Estimates, from a fitted model

For each compound: ML-estimated bandgap [electron volts]; ML-estimated compression modulus [GPa]
Sr₄Mn₂NiO₉ = 1.82, 130
Cs₅Ge₀.₀₅Sn₀.₉₅P₃ = 1.10, 17
Sr2Ca4Se3F24 = 6.15, 38
Sr₂Ni₀.₂₂Zn₀.₇₈TeO₆ = 4.05, 140
Cs₄Sn₃PbBr₁₂ = 1.83, 17
Cs2MnH9 = 3.37, 13
Sb₂Se₂.₈S₀.₂ = 1.16, 29
Ba₂BiAs₃O₁₁ = 3.70, 66
SrAsC₃ = 1.84, 48
FeGa₂.₆₉Al₀.₃₁ = 0.40, 100
CeTl2P2O7 = 2.94, 53
Ti₃SiO₈ = 3.35, 180
SnI [P-1] = 1.19, 18
BiSCl0.9I0.1 = 1.82, 30
V₂Mo₂O₉ = 1.44, 35
Ba₅Gd₄Cd₃S₆O₃₂ = 5.41, 75